Machine-learning estimates, not calculations

ML-HSE06 predicts that a complex of S in place of one C atom and S substituting for C in 4H-SiC (space group P63mc) (remark: shallow levels aren't counted) has a E(+1/0) − E_VBM of 2.82 eV.
ML-predicted HSE06 gives Sc on Hf's site next to interstitial Cu in polar orthorhombic HfO2 (space group Pca21) a binding energy at E_F = mid-gap of 0.46 eV.